Surrogate-model predictions

[ML-estimated r2SCAN+rVV10] Ta(110) on GeO₂(0001) (quartz structure) (remark: this method failed a lab check: a work of adhesion's change between two substrates): separation work = 2.11 J m-2
[ML-estimated r2SCAN+rVV10] I4/m Ti5Se4(110) on R-3m CsICl2(12-32) (remark: this method failed a lab check: work of separation): ideal work of separation (W_sep) = 1.34 J m-2
[ML-estimated r2SCAN+rVV10] Cu(001) on ZrSi(111) (FeB structure) (remark: this method has passed no lab check, and failed one on pairs that react): separation work = 2.87 J m-2
[ML-estimated r2SCAN+rVV10] TiAl₃(001)/RbI(110) stack (remark: this method failed a lab check: work of separation): ideal work of separation (W_sep) = 0.47 J m-2
[ML-estimated r2SCAN+rVV10] Pt₃Sn(111) on PdSi(011) (MnP structure) (remark: this method has passed no lab check, and failed one on pairs that react): separation work = 2.97 J m-2
[ML-estimated r2SCAN+rVV10] Fe(110) on YSi(010) (CrB structure) (remark: this method has passed no lab check, and failed one on pairs that react): separation work = 2.67 J m-2
[ML-estimated r2SCAN+rVV10] R3c BiAlO3(11-20) on P63/mmc LiO(10-10): ideal work of separation (W_sep) = 0.53 J m-2
[ML-estimated r2SCAN+rVV10] Pnma SrCaGe(001) on P63/mmc MoTe2(0001): ideal work of separation (W_sep) = 0.61 J m-2